# Properties predicted by machine learning (not first-principles results)

Q: What does ML-r²SCAN+rVV10 with HSE06 band edges give for W(110) on GeO2(110) (rutile structure)?
A: The electron Schottky barrier is 0.77 eV.

Task: estimate the ML-r²SCAN result for the Bi impurity in Cu at T = 400 K.
Answer: ΔG_seg (bulk → GB) -1.05 eV

Task: estimate the ML-r²SCAN result for Sb2B2N (R-3m).
Answer: electron-phonon resistivity at 300 K 15.0 uOhm cm

Q: What does ML-HSE06 give for Tm6SeO12 (R-3) (remark: 4f levels left out)?
A: The predicted band gap Eg is 3.73 eV.

Task: estimate the ML-r²SCAN+rVV10 result for CaMgSe2 (R-3m).
Answer: electron band mass 0.42 m_e

Q: What does ML-r²SCAN+rVV10 give for K (110) on top of WSi-terminated W5Si3 (110) (W5Si3 structure) (remark: this method failed a lab check)?
A: The work of separation is 1.24 J m⁻².

Task: estimate the ML-r²SCAN result for LiAsSeS (Cc).
Answer: effective mass of a hole (m*h) 0.62 m_e

Q: What does ML-r²SCAN+rVV10 give for RbKSnSi3As6 (P21)?
A: The electron band mass is 0.45 m_e.

Q: What does ML-r²SCAN give for melt-quenched amorphous Ti45Zr28Si27 (remark: a learned potential made the glass)?
A: The energy of formation from the elements is -0.40 eV atom⁻¹.

Task: estimate the ML-r²SCAN result for a (100) slab of NiSn (P4/nmm).
Answer: γ_surf 1.03 J m⁻²

Task: estimate the ML-r²SCANh result for a neutral S vacancy in BiInS (Pnma) (S-rich).
Answer: defect formation enthalpy ΔHf 2.51 eV

Task: estimate the ML-r²SCAN+rVV10 with HSE06 band edges result for CuInSe2 (101) [I-42d] covered by BaF2 (111) [Fm-3m].
Answer: VBO (film relative to the substrate) -4.46 eV

Task: estimate the ML-r²SCAN+rVV10 with HSE06 band edges result for Pb(111) on KBr(001) (rock salt structure).
Answer: electron Schottky barrier 2.46 eV

Task: estimate the ML-r²SCAN result for KP3O8 (P21/m).
Answer: static k value 5.52

Q: What does ML-r²SCAN+rVV10 give for Cs3Rb3Mn4Br20O2 (P-1)?
A: The electron band mass is 3.1 m_e.

Task: estimate the ML-r²SCAN result for Rh and Fe on each other's sites in FeRh2 (I4/mmm) (charge: 0).
Answer: E_f (close antisite pair) 0.14 eV

Q: What does ML-r²SCANh give for CaSn2O5 (Pbam)?
A: The predicted band gap Eg is 3.75 eV.

Task: estimate the ML-r²SCAN+rVV10 result for amorphous Ti87Zr13 oxide (remark: a learned potential made the glass).
Answer: energy of formation from the elements -3.35 eV atom⁻¹

Task: estimate the ML-r²SCAN result for a (103) slab of Ba6Ti5 (Immm).
Answer: γ_surf 0.38 J m⁻²

Q: What does ML-r²SCAN give for the (001) surface of DyYWO6 (P-1) (remark: 4f levels left out)?
A: The ionization potential (IP) is 6.65 eV.

Task: estimate the ML-r²SCAN result for molybdenum in hexagonal close-packed cobalt at 400 K.
Answer: ΔG_seg (bulk → GB) -0.25 eV

Q: What does ML-r²SCAN give for Hf8Mg3Zr3Pt16Rh4 (Cmc21)?
A: The plasma frequency is 2.51 eV.

Task: estimate the ML-r²SCAN+rVV10 result for Cu3Au (111) on top of NbO (110) (niobium monoxide structure) (remark: this method failed a lab check).
Answer: work of separation 2.61 J m⁻²

Task: estimate the ML-r²SCAN result for dilute-limit Sn incorporation in bcc Cr.
Answer: ΔH_sol (elemental solute reference) 1.06 eV

Task: estimate the ML-r²SCAN result for LaGaAl (P-6m2).
Answer: plasma frequency 3.98 eV

Task: estimate the ML-r²SCAN+rVV10 with HSE06 band edges result for C (0001) [P63/mmc] on top of NiSi3P4 (100) [I-42m], lattice match 2 (remark: this method failed a lab check).
Answer: electron Schottky barrier 0.46 eV

Task: estimate the ML-HSE06 result for a (-113) slab of AlCdInTe4 (P-1) (from the bulk band edges).
Answer: ionization potential (IP) 5.81 eV

Task: estimate the ML-r²SCAN+rVV10 result for glassy Sn20Ge36As18Se26 (remark: a learned potential made the glass).
Answer: Young's modulus E 40.8 GPa

Q: What does ML-r²SCAN give for CaSc3Mn2Ge6Rh8 (P-6)?
A: The plasma frequency is 2.26 eV.

Task: estimate the ML-r²SCAN result for a neutral nickel vacancy (V(Ni)) in ScNi2Pt (Fm-3m) (Ni-rich).
Answer: defect formation enthalpy ΔHf 0.59 eV

Task: estimate the ML-r²SCAN with HSE06 band edges result for an arsenic-on-tellurium antisite (As(Te)) in In3AsTe3 (Pmm2) (remark: further charges may be stable).
Answer: (+1/0) CTL above the VBM 0.09 eV

Q: What does ML-r²SCAN give for glassy 44.8Y2O3·27.6Sc2O3·27.6SiO2 (remark: a learned potential made the glass)?
A: The form. energy is -3.47 eV atom⁻¹.